Estimates for ideal, clean interfaces

crystal	theory	remark	W_sep [J/m²]
Fe3Al (100) (Fm-3m) covered by LaSb (100) (Fm-3m)	estimated r2SCAN+rVV10	-	2
RbBr (110) (Fm-3m) covered by Ni3P (101) (I-4)	estimated r2SCAN+rVV10	this method failed a lab check: work of separation	0.5
RuO2 (110) (P4_2/mnm) covered by MnBi (10-10) (P6_3/mmc)	estimated r2SCAN+rVV10	-	1.8
I4/mmm Pt2Si(101) on P-31m CaSb2O6(10-11)	estimated r2SCAN+rVV10	this method failed a lab check: work of separation	1.2
GeSe (100) (Pnma) covered by Na (100) (Im-3m)	estimated r2SCAN+rVV10	this method failed a lab check: work of separation	0.7
RuAl(110) on YVO4(110) (zircon structure)	estimated r2SCAN+rVV10	this method failed a lab check: a work of adhesion's change between two substrates	1.1
Al (001) on TiC (110)	estimated r2SCAN+rVV10	this method has passed no lab check, and failed one on pairs that react	3.7
TiAl (101) on Mo-terminated SrMoO3 (001)	estimated r2SCAN+rVV10	this method has passed no lab check, and failed one on pairs that react	3.1